{"formula": "Mo2La4CaO12", "sg": "C2/m, No. 12", "xc": "ML-HSE", "estimated band gap [eV]": 1.90}
{"formula": "GaAu3Ag4", "sg": "Immm, No. 71", "xc": "ML-r²SCAN", "estimated band gap [eV]": 0.00}
{"formula": "PtSe2", "sg": "R-3m", "case": "Cl on Se's site", "xc": "ML-HSE", "remark": "further charges may be stable", "transition level above valence band (0/-1) [eV]": 1.05}
{"formula": "Mg4BaGe2", "sg": "Cmmm, No. 65", "case": "germanium vacancy hopping, path: the easiest", "xc": "ML-r2SCAN on a learned potential's paths", "migration barrier [eV]": 1.49}
{"formula": "(-121) Zr6BeCl12 surface", "sg": "P-1, No. 2", "xc": "ML-r²SCAN", "surface energy [J/m2]": 0.18}
{"formula": "interface between RhBi and AlN (000-1)", "xc": "ML-r2SCAN with HSE06 band edges", "remark": "this method failed a lab check", "electron barrier [eV]": 3.71}
{"formula": "SrW2S4O14", "sg": "P-1, No. 2", "xc": "ML-r2SCAN+U", "remark": "without LO-TO splitting", "highest zone-center phonon [cm-1]": 1157}
{"formula": "Mo (110) deposited on tetragonal zirconia-type ZrO2 (001)", "xc": "ML-r2SCAN+rVV10 with HSE06 band edges", "electron barrier [eV]": 1.28}